LiCa4(BO3)3 in Ama2
functional: ML-r²SCAN
highest polar longitudinal frequency: 1402 cm-1

Pr5Y3O12 in I-4
functional: ML-r²SCAN
highest polar longitudinal frequency: 573 cm-1

SrAg2SiSe3S in P1
functional: ML-r2SCAN and r2SCAN+rVV10
highest polar longitudinal frequency: 510 cm-1

Sr2YFe2BO7 in Ima2
functional: ML-r2SCAN+U and HSE06
highest polar longitudinal frequency: 1236 cm-1

GaV2O5 in C2/c
functional: ML-r2SCAN+U+rVV10 and HSE06
highest polar longitudinal frequency: 901 cm-1

BAgP4O12 in P21/c
functional: ML-r²SCAN
highest polar longitudinal frequency: 1412 cm-1

BaAl₂Te₂O₂ in Cccm, no. 66
functional: ML-r2SCAN+rVV10 and r2SCAN
highest polar longitudinal frequency: 808 cm-1

MgBeZnP2 in P31c
functional: ML-r²SCAN
highest polar longitudinal frequency: 539 cm-1

Ti(TeO₃)₂ in Pa3̄, no. 205
functional: ML-r²SCAN
highest polar longitudinal frequency: 832 cm-1

Ca₃As₃N₇ in P2/c, no. 13
functional: ML-r²SCAN
highest polar longitudinal frequency: 993 cm-1

SrAs2O6 in P63/mcm
functional: ML-r²SCAN
highest polar longitudinal frequency: 769 cm-1

K₂O in R3̄m, no. 166
functional: ML-r2SCAN and r2SCAN+rVV10
highest polar longitudinal frequency: 375 cm-1

Ca₄H₆BrCl in P1̄, no. 2
functional: ML-r2SCAN+rVV10 and r2SCAN
highest polar longitudinal frequency: 1209 cm-1

half-Heusler LiBeAs
functional: ML-r²SCAN
highest polar longitudinal frequency: 518 cm-1

CdIn₂GeN₄ in I4̄2m, no. 121
functional: ML-r²SCAN
highest polar longitudinal frequency: 700 cm-1

Li₃VOSe₃ in P3, no. 143
functional: ML-r²SCAN
highest polar longitudinal frequency: 876 cm-1

CaY₂Th₂Se₈ in R3̄m, no. 166
functional: ML-r2SCAN+rVV10 and r2SCAN
highest polar longitudinal frequency: 251 cm-1

RbMnP in P4/nmm
functional: ML-r2SCAN+rVV10 and HSE06
highest polar longitudinal frequency: 311 cm-1

K₃NaS₂ in R3̄c, no. 167
functional: ML-r2SCAN+rVV10 and r2SCAN
highest polar longitudinal frequency: 267 cm-1

Ca2W3O8 in P-1
functional: ML-r2SCAN+U and HSE06
highest polar longitudinal frequency: 757 cm-1

SrSiOF₄ in Pbcm, no. 57
functional: ML-r2SCAN+U and HSE06
highest polar longitudinal frequency: 978 cm-1

Mg₂HfZrO₆ in R3, no. 146
functional: ML-r²SCAN
highest polar longitudinal frequency: 756 cm-1

CdNiGe2O6 in C2/c
functional: ML-r2SCAN+U and HSE06
highest polar longitudinal frequency: 883 cm-1

CsKPbCl₆ in P312, no. 149
functional: ML-r2SCAN and r2SCAN+rVV10
highest polar longitudinal frequency: 281 cm-1

Sc₄N₂Se₃ in C2/m, no. 12
functional: ML-r²SCAN
highest polar longitudinal frequency: 778 cm-1

K₃Bi(AsO₃)₂ in Pnnm, no. 58
functional: ML-r²SCAN
highest polar longitudinal frequency: 805 cm-1

ZnCu₄O₅ in P2₁/m, no. 11
functional: ML-r2SCAN+U and HSE06
highest polar longitudinal frequency: 658 cm-1

TiGe₂F₈ in C2/m, no. 12
functional: ML-r2SCAN+rVV10 and r2SCAN
highest polar longitudinal frequency: 691 cm-1

Ga₂S₅ in P6̄, no. 174
functional: ML-r2SCAN and r2SCAN+rVV10
highest polar longitudinal frequency: 476 cm-1

C₁₇H₁₆ClNO₂ in P2₁, no. 4
functional: ML-r²SCAN
highest polar longitudinal frequency: 3336 cm-1

HfO(SeO₄) in C2/c, no. 15
functional: ML-r²SCAN
highest polar longitudinal frequency: 1020 cm-1

SrSe in Fm3̄m, no. 225
functional: ML-r2SCAN+rVV10 and r2SCAN
highest polar longitudinal frequency: 200 cm-1